Learned estimates of DFT results:

| crystal | symmetry | system | method | result |
|---|---|---|---|---|
| LaHf₃C₂S₂ | P3m1, No. 156 | single Hf ↔ La site swap, charge: 0 | ML-r2SCAN meta-GGA | ΔE for site exchange of a nearby atom pair 1.6 eV |
| bct In | - | dilute limit of Ti doping | ML-r2SCAN meta-GGA | ΔH_sol (elemental solute reference) 0.3 eV |